Q: What does ML-DFT-r2SCAN give for tetragonal Li2Ni3Ti3O4N4 (space group P-4) (temperature: 300)?
A: The κL (avg., isotopically pure, 300 K, r2SCAN-BTE) is 9.6 W m-1 K-1.

Q: What does ML-r2SCAN+rVV10 give for monoclinic RbY2Ag3Te5 (space group C2/c) (300 K)?
A: The lattice thermal conductivity κ_pure of isotopically pure material is 0.56 W m-1 K-1.

Q: What does ML-r2SCAN+U give for orthorhombic YSiO3 (space group Iba2) (300 K)?
A: The lattice thermal conductivity κ_pure of isotopically pure material is 6.5 W m-1 K-1.

Q: What does ML-r2SCAN+rVV10 give for Ba2Sr3Ca5Mg5P10 (space group Cmc21) (at 300 K)?
A: The lattice thermal conductivity κ_pure of isotopically pure material is 2.12 W m-1 K-1.